Surrogate-model predictions

Within surrogate r2SCAN+rVV10, orthorhombic LaScO3(001) on rhombohedral Ba3Nb2O8(01-12) is found to have an ideal work of separation of 1.36 J/m2. Within surrogate r2SCAN+rVV10, Pm-3m LiTl(110) on R32 Ni3Se2(01-12) is found to have an ideal work of separation of 1.37 J/m2. cubic Nb3Pt(100) on rhombohedral LaAlO3(11-20) was studied in surrogate r2SCAN+rVV10 (remark: this method failed a lab check: work of separation), where its ideal work of separation equals 2.08 J/m2. Within surrogate r2SCAN+rVV10, hexagonal TaB2(10-12) on half-Heusler YPtSb(110) (remark: this method failed a lab check: work of separation) is found to have an ideal work of separation of 3.05 J/m2. cubic ThN(100) on cubic In2O3(100) was studied in surrogate r2SCAN+rVV10 (remark: this method failed a lab check: work of separation), where its ideal work of separation equals 3.13 J/m2. Within surrogate r2SCAN+rVV10, cubic HfW2(111) on hexagonal MoTe2(0001) (remark: this method failed a lab check: work of separation) is found to have an ideal work of separation of 1.82 J/m2. Within surrogate r2SCAN+rVV10, Fm-3m Rh(111) on R-3m NaHoS2(10-14) (remark: this method failed a lab check: work of separation) is found to have an ideal work of separation of 1.55 J/m2. Within surrogate r2SCAN+rVV10, Ta-terminated TaN(0001) (tungsten carbide structure) with a Pt(001) overlayer (remark: this method has passed no lab check, and failed one on pairs that react) is found to have an ideal work of separation of 6.88 J/m2. rock-salt ErAs(100) on hexagonal VB2(10-11) was studied in surrogate r2SCAN+rVV10, where its ideal work of separation equals 1.84 J/m2. Within surrogate r2SCAN+rVV10, rhombohedral Bi(01-12) on α-Ga(111) is found to have an ideal work of separation of 0.99 J/m2. Within surrogate r2SCAN+rVV10, Ta2C(0001) (anti-CdI2 structure) with a V(110) overlayer (remark: this method has passed no lab check, and failed one on pairs that react) is found to have an ideal work of separation of 5.55 J/m2. CrB-type NiB(010) on cubic GaN(110) was studied in surrogate r2SCAN+rVV10 (remark: this method failed a lab check: work of separation), where its ideal work of separation equals 1.53 J/m2. AgMg(110) on HfGeO4(001) (scheelite structure) was studied in surrogate r2SCAN+rVV10 (remark: this method failed a lab check: a work of adhesion's change between two substrates), where its ideal work of separation equals 1.52 J/m2. Within surrogate r2SCAN+rVV10, orthorhombic CaSO4(010) on orthorhombic Sr3GeO(010) is found to have an ideal work of separation of 1.08 J/m2. cubic LaCd(100) on orthorhombic Ru2Si(001) was studied in surrogate r2SCAN+rVV10, where its ideal work of separation equals 3.74 J/m2. tetragonal Zr5Te4(100) on CrB-type NiB(110) was studied in surrogate r2SCAN+rVV10, where its ideal work of separation equals 2.72 J/m2.